To the reader: each result here is what a machine-learned model estimates the named functional would give, not a calculation or measurement. Some random noise has been added.

Note that the ML-HSE06 binding energy of the added interstitial for zinc at an interstitial site attached to the Be4V cluster in silicon (remark: all defects neutral) is about 2.8 eV.
The association energy (neutral pair from neutral constituents, isolated defects minus complex) that ML-HSE06 assigns to hafnium at the silicon position complexed with platinum in an interstitial position (Hf$_{Si}$–Pt$_{i}$) in zinc-blende SiGe (alloy in an ordered configuration) is about 1.4 eV.
Within ML-HSE06, the binding energy of the complex (neutral pair from neutral constituents, isolated defects minus complex) for the Br–F complex (BrGe–FGe) in zinc blende Si0.5Ge0.5 (F-43m, an ordered alloy) comes to 2.42 eV.
With the ML-HSE06 functional, the E_bind (positive = bound) for neutral defects for Li on Si's site next to interstitial Sc in zinc-blende SiGe (F-43m, an ordered alloy) works out to 3.0 eV.
Evaluating the binding energy (positive if they attract) (between neutral defects) for a C(i)-Mo(Ge) pair in diamond-cubic germanium with ML-HSE06 gives 2.9 eV.
[ML-HSE06] The Eb (neutral defects, > 0 is attractive) for the Cr interstitial paired with Si-site S in zinc-blende GeSi (ordered alloy structure) is about 0.52 eV.
For the complex formed by a gold interstitial defect and nickel on a lattice site in germanium, ML-HSE06 gives the binding energy for neutral pair from neutral constituents (positive = bound) as 1.1 eV.
The ML-HSE06 data give the binding energy E<sub>b</sub> (neutral pair from neutral constituents, energy released on pairing) for Br on Ge's site next to Mg on Si's site in zinc-blende SiGe (F-43m, an ordered alloy) as 3.0 eV.
The ML-HSE06 prediction for the binding energy (neutral pair from neutral constituents, energy released on pairing) of B on Si's site next to interstitial Ag in diamond cubic Si (Fd-3m) is 1.1 eV.
Q: What is the ML-HSE06 binding energy (positive if they attract) (between neutral defects) for O_Si-Au_i in Si? A: about 2.6 eV.
According to ML-HSE06, the interstitial trapping energy for the Ag_i defect attached to a cluster of two As substituted next to a vacancy in diamond-cubic Ge (Fd-3m, No. 227) (remark: all defects neutral) equals about 3.40 eV.
[ML-HSE06] The binding energy (positive if they attract) (between neutral defects) for the B_Si–Sc_i pair in zinc blende Si0.5Ge0.5 (F-43m, No. 216, modeled as an ordered alloy) is 1.4 eV.
